Output of a DFT surrogate for real and hypothetical materials:

Mn2Co4TiSi [R-3m, rhombohedral], (11-20) facet / ML-r²SCAN / electron work function 4.59 eV
KLaTe2 [R-3m, rhombohedral], K self-interstitial / ML-DD-RSH-CAM (remark: further charges may be stable) / E(+1/0) - E_VBM 2.62 eV
MgF2·2H2O [C2/m, monoclinic] / ML-r²SCAN+rVV10, averaged at 300 K / average effective mass of holes 3.9 m0
melt-quenched amorphous Ga37.6Y2.4O60 / an ML model of a learned potential / density 4.33 g/cm3
4H-SiC with a Ba0.7Ta0.3O1.45 overlayer / ML-r²SCAN with hybrid band edges (remark: a learned potential made the glass; this method failed a lab check) / conduction-edge offset (Ba0.7Ta0.3O1.45 relative to 4H-SiC) 0.01 eV
ZnSiSb2 [Pna2_1, orthorhombic], (110) facet / ML-r²SCAN / E_surf 0.56 J/m^2
WCo2Ir [Cmcm, orthorhombic], neutral vacant W site, W-rich limit / ML-r²SCAN / formation energy E_f 2.90 eV
Al2O3 with a crystalline AuRh metal gate / ML-r²SCAN (remark: a learned potential made the glass) / unrelaxed work of adhesion 0.83 J/m^2
stack with a mixed oxide of strontium (75%) and holmium (25%) between amorphous SiO2 and amorphous HfO2 / ML-r²SCAN (remark: a learned potential made the glass; this method failed a lab check; the HfO2 is largely crystalline) / ΔV_T -0.992 V
melt-quenched amorphous Si23.4Mg12.1Al2.3O62.3 / ML-r²SCAN+rVV10 (remark: a learned potential made the glass) / formation energy -2.98 eV atom⁻¹
K2TcBr5Cl [I4mm] / ML-r²SCAN+rVV10 / estimated band-gap energy 1.70 eV
KVO3 (potassium metavanadate) [Pbcm, orthorhombic] / ML-HSE / estimated band-gap energy 4.68 eV
Pt8Zn2Si [P4/mmm], (112) surface / ML-r²SCAN / electron work function 5.25 eV
amorphous As81Al19 oxynitride with 42% N / ML-r²SCAN with HSE06's shift (remark: a learned potential made the glass; this method failed a lab check) / estimated Tauc band gap 3.46 eV
FeVSbO6 [Pbcn, orthorhombic], (001) facet, from the bulk band edges / ML-r²SCAN+U / ionization potential 6.57 eV
Ge2PtPb3O12 [P2/m, monoclinic], (111) facet / ML-r²SCAN / ionization potential 6.99 eV
Cs3KHf2O6 [Ama2, orthorhombic], (100) facet, from the bulk band edges / ML-r²SCAN / ionization potential 3.49 eV
melt-quenched amorphous W12Zr10.7Y4.6Lu3.4O69.3 / ML-r²SCAN (remark: a learned potential made the glass) / zero-frequency dielectric constant 15.5
Nb3Os deposited on GaN(10-10) / ML-r²SCAN with HSE06 band edges (remark: this method failed a lab check) / n-type barrier height 0.78 eV
AlTaO4 [I41md], interstitial H / an ML model of the study of a defect (r²SCAN, against HSE06's band edges) (remark: further charges may be stable) / energy of formation of the defect with the Fermi energy at the gap centre, in the growth limit that favours it 0.26 eV
In0.125Al0.75Ga0.125N/Al0.625Ga0.375N on AlN(0001) / ML-HSE06+SOC (remark: this method failed a lab check) / valence band offset ΔE_v (positive if lower in Al0.625Ga0.375N) 0.15 eV
amorphous Si67Mg33 oxide / ML-r²SCAN (remark: a learned potential made the glass) / formation energy -2.91 eV atom⁻¹
In0.125Al0.3125Ga0.5625Sb/MgTe0.5625Se0.4375 heterostructure, (001) orientation, at the in-plane lattice constant of In0.49Ga0.51As / ML-HSE06+SOC (remark: this method failed a lab check) / conduction band offset ΔE_c (positive if lower in In0.125Al0.3125Ga0.5625Sb) 0.14 eV
Ca2N on InP(001) / ML-r²SCAN / interfacial energy γ -0.80 J/m^2